Machine-learning estimates, not calculations

When Fm-3m Fe3Al(100) on Pm-3m NiAl(110) is calculated with ML-predicted r2SCAN+rVV10, the work of separation is 3.43 J/m2.
When HgPo (110)/Ti₅Si₃ (101̄0) is calculated with ML-predicted r2SCAN+rVV10, the work of separation is 2.57 J/m2.